Surrogate-model predictions

rutile SnO2 (space group P42/mnm), Si on Sn's site next to interstitial vanadium (V, which isn't a vacancy) by ML-predicted hybrid DFT (HSE06) → binding energy (positive if they attract) (Si_Sn(0) + vanadium_i(+2) → Si_Sn–vanadium_i(+2)) 0.92 eV
ZnO, pair made of a substitutional La impurity at the Zn site and a substitutional Si impurity at the O site (La$_{\mathrm{Zn}}$–Si$_{\mathrm{O}}$) by surrogate hybrid DFT (HSE06) → binding energy (positive if they attract) (La_Zn(+1) + Si_O(+1) → La_Zn–Si_O(+2)) 0.18 eV